Estimates, from a fitted model

# ML-estimated polycrystalline bulk modulus [GPa]
Fe0.4Pt0.6 intermetallic | 230
cubic silver gold sulfide (Ag0.06Au1.94S) (No. 224) | 51
ScB0.75Al0.25O3 (R-3c) | 180
TiNi0.05V1.95 intermetallic | 140
IrH | 260
Al2Cr intermetallic | 110
rhenium germanide (ReGe2) | 180
Na3PrCl6 | 22
TaN0.0199C0.9741 | 350
zirconium antimonide (ZrSb3) | 79
Ba0.9Sr0.1Al2Si2O8 | 80
IrOF | 150
sodium calcium fluoride (NaCaF3) | 57
calcium iron oxide (Ca0.83Fe0.17O) | 120
vanadium zinc aluminum oxide (VZn2AlO8) | 80
SiIn4O8 | 170